Calculated results with some random noise added

approximate HSE06 run on monoclinic HfO2, nearest-neighbor pair of a Li_i interstitial and a Sr_Hf substitution finished: energy released by the reaction Sr_Hf(-2) + Li_i(+1) → Sr_Hf–Li_i(-1) = 0.88 eV
approximate HSE06 run on HfZrO4 [Pc], gallium replacing a hafnium atom beside a F_O substitution, an ordered alloy (remark: the host may rearrange around F_O–Ga_Hf(-2)) finished: charge-conserving binding energy for F_O(-1) + Ga_Hf(-1) → F_O–Ga_Hf(-2) = 0.72 eV